Rough figures, taken from calculations and perturbed at random

## rock-salt TiN, Cu–vacancy pair moving on the Ti sublattice
approximate DFT-r2SCAN results
migration barrier in all three dimensions: 2.63 eV

## rhombohedral LiTaO3, In diffusing interstitially, q=+3
approximate DFT-r2SCAN results
2D migration barrier in the (0 0 1) plane: 3.81 eV